These calculated values have been blurred a little, so none is exact

Formula, Case, Functional, Remark, Result
monoclinic hafnia, La–Cu complex (La_{Hf}–Cu_{i}), approximate HSE06, -, Eb for neutral pair from neutral constituents (positive = bound) 4.83 eV
monoclinic gallium(III) oxide, In–N complex (In_{Ga}–N_{O}), approximate HSE06, In_Ga–N_O(+5) can rearrange into a lower defect; the host may rearrange around In_Ga–N_O(+5); In_Ga–N_O(+5) may not be converged, Eb for In_{Ga}× + N_{O}•••• + h⁺ → (In_{Ga}–N_{O})••••• (positive = bound) -1.6 eV